Rough figures, taken from calculations and perturbed at random.

Property: transition level (1-/3-) below E_c; system: a complex of Ti replacing Al and C replacing Al in corundum (Al2O3) (remark: C_Al–Ti_Al(-1) has rearranged away from the named sites; C_Al–Ti_Al(-3) has rearranged away from the named sites); approximate HSE06 hybrid DFT value: about 2.4 eV.
We report the approximate r2SCAN meta-GGA unrelaxed W_ad for largely disordered CaW deposited on a-Al2O3, interfacial oxygen 7 nm⁻² (remark: a learned potential made the glass) as about 1.8 J m⁻².
If you need the transition level (1+/1-) above E_v for F on O's site next to La on Al's site in α-Al2O3 (R-3c), approximate PBE0 gives 7.8 eV.
For an IrF3 (10-14)/BaSnO3 (110) heterostructure, the band offset VBM(IrF3) − VBM(BaSnO3) expected from approximate r²SCAN+rVV10 with HSE06 band edges is about 1.40 eV.
[approximate HSE06 with spin–orbit coupling] The band offset VBM(Si0.21875Ge0.78125) − VBM(Si0.46875Ge0.53125) for Si0.21875Ge0.78125/Si0.46875Ge0.53125 on Si0.25Ge0.75(001) is about -0.13 eV.
Method: approximate r²SCAN (VASP, relaxed); property: change in electron barrier height (ΔΦ_B,n); structure: Ga-doped a-Ti0.50(Si,Ge)0.50/Si0.5Ge0.5 contact sample 17 (dopant on Si site 1, plane 4, coordination: 2 Ge + 2 Si); value: 0.70 eV.
Turning to a complex of a native F interstitial and O replacing F in fluorite CaF2 (remark: O_F–F_i(+2) has rearranged away from the named sites; O_F–F_i(+1) has rearranged away from the named sites), the approximate HSE06 hybrid DFT double donor level (2+/1+) below E_c amounts to 8.33 eV.
Next is C on B's site next to C on B's site in BN (F-43m), where approximate r2SCAN meta-GGA puts the E_b ((C_B–C_B)^{•} from C_B^{×} + C_B^{•}, positive if bound) at about 0.66 eV.
Next is Si migration by the interstitial mechanism in AlAs (F-43m, zinc-blende, charge 0) (remark: At the highest saddle the closed shell isn't the lowest electronic state; If the spin changes on the way, to 2 unpaired electrons, the barrier in r2SCAN could be as low as 0.52 eV), where approximate HSE06 hybrid DFT puts the 3D migration energy barrier E_m at 0.7 eV.
According to approximate HSE06 with spin–orbit coupling, the band offset VBM(GaSb) − VBM(AlP0.125Sb0.875) for the GaSb/AlPSb (Sb fraction 0.875) heterojunction grown on InAs(001) equals 0.44 eV.
The short answer is that the approximate HSE06 hybrid DFT dopant energy at the interface relative to that in bulk AlN for AlN on GaN(0001) with H incorporated interstitially at the interface (2.85·10¹⁴ at./cm²) is about 0.1 eV.
If you need the E_b ((O_P–H_i)^{••} from O_P^{•} + H_i^{•}, positive if bound) for a complex of H at an interstitial site and O replacing P in zinc-blende InP (F-43m), approximate HSE06 hybrid DFT gives about 0.5 eV.
Within approximate HSE06 hybrid DFT, the E_b (E_F = E_v + E_g/2, positive if bound) for a complex of Mn at an interstitial site and substitutional B in diamond cubic Si (Fd-3m) comes to about 1.0 eV.
In approximate r²SCAN+rVV10 with HSE06 band edges, the band offset CBM(BaTe2) − CBM(Na4OI2) associated with a BaTe2 (100)/Na4OI2 (001) heterostructure is -1.0 eV.
In approximate r2SCAN meta-GGA, the interface segregation energy E_seg with respect to bulk Si associated with the Ge/Si(001) heterostructure with an interfacial Ge or Si atom replaced by Zn (0.84·10¹⁴ at./cm²) is about -0.8 eV.
Applied to a vacancy of Si next to interstitial H in diamond cubic Si (Fd-3m), approximate HSE06 hybrid DFT gives the E_b (neutral defects, positive if bound) as 2.6 eV.
